Properties predicted by machine learning for possibly hypothetical materials:

We ran ML-r2SCAN+rVV10 on Sm(0001) (P6_3/mmc)/Cu2O(110) (Pn-3m) and found that its smallest cross-interface atomic separation is 2.23 angstrom. We ran ML-r2SCAN+rVV10 on Si(100) (Fd-3m)/WP2(010) (Cmc2_1) and found that its smallest cross-interface atomic separation is 2.21 angstrom. When P213 CoSi(110) on Cmc21 SrBi2Ta2O9(100) is calculated with ML-r2SCAN+rVV10, the smallest cross-interface atomic separation is 1.63 angstrom. We ran ML-r2SCAN+rVV10 on BeS(111)B (F-43m)/SnF4(001) (I4/mmm) and found that its smallest cross-interface atomic separation is 1.56 angstrom. When BaF2(111) (Fm-3m)/Ta2AlC(0001) (P6_3/mmc) is calculated with ML-r2SCAN+rVV10, the smallest cross-interface atomic separation is 2.07 angstrom. We ran ML-r2SCAN+rVV10 on Pnma Ni2Si(001) on P2/c ScNbO4(010) and found that its smallest cross-interface atomic separation is 1.76 angstrom. When Nb2O5(001) (C2/c)/SrZnO2(101) (Pnma) is calculated with ML-r2SCAN+rVV10, the smallest cross-interface atomic separation is 1.93 angstrom. When TmIn3(100) (Pm-3m)/YVO4(110) (I4_1/amd) is calculated with ML-r2SCAN+rVV10, the smallest cross-interface atomic separation is 2.10 angstrom. When CrO2(100) (P4_2/mnm)/MgS(100) (Fm-3m) is calculated with ML-r2SCAN+rVV10, the smallest cross-interface atomic separation is 1.95 angstrom. When KH(100) (Fm-3m)/RbO(011) (Immm) is calculated with ML-r2SCAN+rVV10, the smallest cross-interface atomic separation is 2.89 angstrom. We ran ML-r2SCAN+rVV10 on MoO2(100) (P4_2/mnm)/Mg2Sn(110) (Fm-3m) and found that its smallest cross-interface atomic separation is 1.95 angstrom. When W(110) (Im-3m)/AgAlTe2(110) (I-42d) is calculated with ML-r2SCAN+rVV10, the smallest cross-interface atomic separation is 2.61 angstrom. When Fm-3m Xe(110) on P-4m2 InGaP2(001) [zincblende (100)] is calculated with ML-r2SCAN+rVV10, the smallest cross-interface atomic separation is 3.61 angstrom. When Ti5Te4(110) (I4/m)/WSe2(0001) (P6_3/mmc) is calculated with ML-r2SCAN+rVV10, the smallest cross-interface atomic separation is 3.15 angstrom. When Pd2B(101) (Pnnm)/ZnGa2O4(100) (Fd-3m) is calculated with ML-r2SCAN+rVV10, the smallest cross-interface atomic separation is 1.68 angstrom. When RbDyS2(10-14) (R-3m)/YPtSb(110) (F-43m) is calculated with ML-r2SCAN+rVV10, the smallest cross-interface atomic separation is 2.63 angstrom. When CsPbCl3(100) (Pm-3m)/YPO4(110) (I4_1/amd) is calculated with ML-r2SCAN+rVV10, the smallest cross-interface atomic separation is 2.57 angstrom. We ran ML-r2SCAN+rVV10 on MoSe2(0001) (P6_3/mmc)/SnF4(001) (I4/mmm) and found that its smallest cross-interface atomic separation is 3.04 angstrom. When P-3m1 La2O2S(0001) on F-43m AlAs(110) is calculated with ML-r2SCAN+rVV10, the smallest cross-interface atomic separation is 1.79 angstrom. We ran ML-r2SCAN+rVV10 on Fm-3m Pt(100) on P-4m2 InGaSb2(100) [zincblende (110)] and found that its smallest cross-interface atomic separation is 2.48 angstrom. When ZnS(10-10) (P6_3mc) [4H polytype]/MnTiO3(01-12) (R-3) is calculated with ML-r2SCAN+rVV10, the smallest cross-interface atomic separation is 1.98 angstrom. We ran ML-r2SCAN+rVV10 on La2SiO5(10-1) (P2_1/c)/K2PtCl4(001) (P4/mmm) and found that its smallest cross-interface atomic separation is 2.50 angstrom. We ran ML-r2SCAN+rVV10 on BaSrTi2O6(110) (I4mm) [perovskite (100)]/AgLaOS(001) (P4/nmm) and found that its smallest cross-interface atomic separation is 2.26 angstrom. We ran ML-r2SCAN+rVV10 on Pnma Cs2S(001) on C2/c Ba2ZnO3(001) and found that its smallest cross-interface atomic separation is 2.78 angstrom. We ran ML-r2SCAN+rVV10 on R-3c Ga2O3(10-11) on P42/mnm IrO2(101) and found that its smallest cross-interface atomic separation is 1.88 angstrom. We ran ML-r2SCAN+rVV10 on P63mc CdS(10-10) on Cmcm MgTi2O5(001) and found that its smallest cross-interface atomic separation is 2.26 angstrom. We ran ML-r2SCAN+rVV10 on ZnTe(100) (F-43m)/CuInS2(110) (I-42d) and found that its smallest cross-interface atomic separation is 2.30 angstrom. When I4/mcm Cr5B3(101) on Fm-3m YP(100) is calculated with ML-r2SCAN+rVV10, the smallest cross-interface atomic separation is 2.17 angstrom. When Bi(01-12) (R-3m)/CuAl2(110) (I4/mcm) is calculated with ML-r2SCAN+rVV10, the smallest cross-interface atomic separation is 2.79 angstrom. When Ti2InN(0001) (P6_3/mmc)/Cu2CdSiTe4(001) (I-42m) is calculated with ML-r2SCAN+rVV10, the smallest cross-interface atomic separation is 2.57 angstrom. When HfS2(0001) (P-3m1)/PtS(112) (P4_2/mmc) is calculated with ML-r2SCAN+rVV10, the smallest cross-interface atomic separation is 2.45 angstrom. We ran ML-r2SCAN+rVV10 on P-62m TaN(10-10) on C2/c PrTaO4(110) and found that its smallest cross-interface atomic separation is 2.00 angstrom.